These calculated values have been blurred a little, so none is exact

fluorite-type calcium difluoride, interstitial bromine (Brᵢ) diffusion, q = -1
functional: approximate hybrid DFT (HSE06)
energy barrier for migration within the (1 1 1) plane: 0.05 eV